Predictions of a model fitted to DFT:

* trigonal TiS₂ (0001) with a hexagonal NiSb (0001) overlayer: ML-r2SCAN+rVV10 with HSE06 band edges (remark: this method failed a lab check) n-SBH 0.25 eV
* Ta₂O₅ (111) (B-type pentoxide type)/CoAl (110) interface: ML-r2SCAN+rVV10 (remark: this method failed a lab check) work of interfacial separation per unit area 1.20 J/m²
* orthorhombic BaCO₃ (001) on orthorhombic InGaSb₂ (010) [wurtzite (10-10)]: ML-r2SCAN+rVV10 with HSE06 band edges barrier height for holes going from the film to the substrate -2.42 eV
* UCrRaO₆ (P312, #149): ML-DFT (r2SCAN) conduction-band effective mass 11.4 m0
* Mn₈O₁₃ (R3̄, #148): ML-r2SCAN+U, with HSE06's ε∞ ε(0) 16.7
* Cr₄Y₂SrBaO₁₆ (P4/mmm, #123): ML-r2SCAN+U plasma energy 0.55 eV
* Fe₄₂In₃Al₇Hf₇Tm (P6₃/mmc, #194): ML-DFT (r2SCAN) plasma energy 2.36 eV
* (100) AgZn₄U surface (F4̄3m, #216): ML-DFT (r2SCAN) γ_surf 1.27 J/m²
* amorphous AsTeSe (atomic ratio As:Te:Se = 13:32:55): ML-hybrid DFT (HSE06) (remark: a learned potential made the glass) predicted E_g excluding tail states 1.58 eV
* SiB₅C (C2/m, #12): ML-DFT (r2SCAN) hole effective mass 0.66 m0
* interface of Al₀.₄₃₇₅In₀.₅₆₂₅As with InP₀.₁₈₇₅As₀.₈₁₂₅ (substrate: GaP₀.₇₅Sb₀.₂₅(001)): ML-HSE06 + SOC (remark: this method failed a lab check) barrier height for holes going from the first layer to the second layer -0.27 eV
* single-layer Bi₂Te₃ in contact with TiTe₂: ML-r2SCAN+rVV10 unrelaxed interfacial cleavage energy 0.25 J/m²
* V₂C/diamond (111) interface: ML-DFT (r2SCAN) energy per unit interface area 3.77 J/m²
* ScB₂ (101̄1) (aluminium diboride type)/Ni (111) interface: ML-r2SCAN+rVV10 (remark: this method failed a lab check) work of interfacial separation per unit area 3.90 J/m²
* TlNbBaSe₅ (Pnma, #62): ML-hybrid DFT (HSE06) predicted band-gap energy 1.10 eV
* ZnCaSr₃ (C2/m, #12): ML-DFT (r2SCAN) heat of formation -0.05 eV atom⁻¹
* NbH2 on BP(110): ML-DFT (r2SCAN) energy per unit interface area 1.35 J/m²
* Sb₄As₃Se (I4/mmm, #139), neutral Se vacancy (V_Se), Se-rich: ML-DFT (r2SCAN) formation enthalpy 0.91 eV
* UCr₂K₂Te₆ (C2/m, #12), Pm substitutional on K (Pm_K): ML-DD-RSH-CAM (remark: further charges may be stable; 4f levels left out) charge-state transition level (0/-1) referenced to the VBM 1.40 eV
* NbTiMgP₃ (P6₃mc, #186): ML-DFT (r2SCAN) predicted band-gap energy 0.00 eV
* amorphous Si–Mg–Sc–Y–O (15.4 at.% Si, 12.6 at.% Mg, 7.9 at.% Sc, 3.6 at.% Y and 60.6 at.% O): ML-DFT (r2SCAN) (remark: a learned potential made the glass) ΔE_form -3.17 eV atom⁻¹
* K₂I₂Br₂O₁₁ (P6̄, #174): ML-DFT (r2SCAN) heat of formation -0.42 eV atom⁻¹
* Y5Si3N9 (Cmce), (001) surface, from the bulk band edges: ML-hybrid DFT (HSE06) valence band maximum below the vacuum level 5.14 eV
* Cs5Nb2S4Cl9 (Immm), O on Cl's site: ML-hybrid DFT (HSE06) (remark: further charges may be stable) charge-state transition level (0/-1) referenced to the VBM 1.12 eV